NaNbO3 in Pmn21 was studied in ML-r2SCAN, where its G-modulus equals 61 GPa. Within ML-r2SCAN, SrGeCl6 in Fm-3m is found to have a G-modulus of 11.3 GPa. Mn2AlCu3SbO9 in Cmm2 was studied in ML-r2SCAN+U, where its G-modulus equals 55 GPa. Bi8SiTe3 in Pm was studied in ML-r2SCAN, where its G-modulus equals 12.9 GPa.